ML-r²SCAN+rVV10 with HSE06 band edges predicts that the Sr-ended SrZrO$_{3}$(101)/Al(001) interface has an n-SBH of 0.9 eV.
ML-r²SCAN+rVV10 with HSE06 band edges gives the SnO$_{2}$(101)/Tl(0001) interface an n-SBH of -0.2 eV.
ML-r²SCAN+rVV10 with HSE06 band edges predicts that the YAlO$_{3}$(010)/Pt(111) interface has an n-SBH of 4.6 eV.
ML-r²SCAN+rVV10 with HSE06 band edges predicts that the La$_{2}$O$_{3}$(0001)/Au(001) interface has an n-SBH of 3.0 eV.
ML-r²SCAN+rVV10 with HSE06 band edges gives the CeO$_{2}$(111)/Tl(0001) interface an n-SBH of 0.8 eV.
ML-r²SCAN+rVV10 with HSE06 band edges gives the CuAlO$_{2}$(01$\bar{1}$2)/Nb(110) interface an n-SBH of 1.7 eV.
ML-r²SCAN+rVV10 with HSE06 band edges gives the CuAlO$_{2}$(01$\bar{1}$2)/Sn(100) interface an n-SBH of 1.6 eV.
ML-r²SCAN+rVV10 with HSE06 band edges predicts that the LiF(110)/Ru(0001) interface has an n-SBH of 6.2 eV.
ML-r²SCAN+rVV10 with HSE06 band edges gives the YOF(0001)/Pd(111) interface an n-SBH of 3.8 eV.
ML-r²SCAN+rVV10 with HSE06 band edges gives the zinc blende-type SiC(110)/Pd(001) interface an n-SBH of 0.9 eV.
ML-r²SCAN+rVV10 with HSE06 band edges gives the Sc$_{2}$O$_{3}$(110)/Ti(0001) interface an n-SBH of 1.1 eV.
ML-r²SCAN+rVV10 with HSE06 band edges predicts that the MgGa$_{2}$O$_{4}$(001)/Au(001) interface has an n-SBH of 2.0 eV.
ML-r²SCAN+rVV10 with HSE06 band edges gives the Bi$_{2}$O$_{3}$(010)/Al$_{3}$Sc(111) interface an n-SBH of 0.9 eV.
ML-r²SCAN+rVV10 with HSE06 band edges predicts that Rh(111) on Y2O3(110) (bixbyite structure) has an n-SBH of 2.7 eV.
ML-r²SCAN+rVV10 with HSE06 band edges predicts that the YAlO$_{3}$(001)/Ni(111) interface has an n-SBH of 3.5 eV.
ML-r²SCAN+rVV10 with HSE06 band edges predicts that the Li$_{2}$O(110)/CuZn(110) interface has an n-SBH of 3.6 eV.
ML-r²SCAN+rVV10 with HSE06 band edges gives the LiGaO$_{2}$(100)/Bi(0001) interface an n-SBH of 1.8 eV.
ML-r²SCAN+rVV10 with HSE06 band edges predicts that Sb(0001) on Zr-ended SrZrO3(101) (orthorhombic perovskite structure) has an n-SBH of 2.8 eV.
ML-r²SCAN+rVV10 with HSE06 band edges gives Re(0001) on Nb2O5(110) (B-type pentoxide structure) an n-SBH of 0.8 eV.
ML-r²SCAN+rVV10 with HSE06 band edges predicts that Bi(0001) on Al2SiO5(101) (andalusite structure) has an n-SBH of 2.7 eV.
ML-r²SCAN+rVV10 with HSE06 band edges gives Tl(0001) on CaTiO3(001) (orthorhombic perovskite structure) an n-SBH of 0.3 eV.
ML-r²SCAN+rVV10 with HSE06 band edges predicts that the KTaO$_{3}$(110)/Ta(110) interface has an n-SBH of -0.4 eV.
ML-r²SCAN+rVV10 with HSE06 band edges gives Au(001) on LiGaO2(100) (β-NaFeO2 structure) an n-SBH of 2.3 eV.
ML-r²SCAN+rVV10 with HSE06 band edges gives the baddeleyite-type HfO$_{2}$($\bar{1}$11)/Re(0001) interface an n-SBH of 2.0 eV.
ML-r²SCAN+rVV10 with HSE06 band edges gives the CdF$_{2}$(111)/Zn(0001) interface an n-SBH of 0.3 eV.
ML-r²SCAN+rVV10 with HSE06 band edges predicts that the LiGaO$_{2}$(100)/V(110) interface has an n-SBH of 0.8 eV.
ML-r²SCAN+rVV10 with HSE06 band edges gives the Na$_{2}$O(110)/Tl(0001) interface an n-SBH of 0.8 eV.
ML-r²SCAN+rVV10 with HSE06 band edges gives the La$_{2}$SiO$_{5}$(100)/Sn(100) interface an n-SBH of 2.6 eV.
ML-r²SCAN+rVV10 with HSE06 band edges gives the diamond-type C(110)/Mo(110) interface an n-SBH of 4.1 eV.
ML-r²SCAN+rVV10 with HSE06 band edges gives the β-silicon nitride-type Si$_{3}$N$_{4}$(10$\bar{1}$0)/CoAl(110) interface an n-SBH of 3.5 eV.
ML-r²SCAN+rVV10 with HSE06 band edges gives Ga(010) on AlF3(11−20) (rhombohedral trifluoride structure) an n-SBH of 2.2 eV.
ML-r²SCAN+rVV10 with HSE06 band edges gives Cr(110) on SrHfO3(001) (orthorhombic perovskite structure) an n-SBH of 1.3 eV.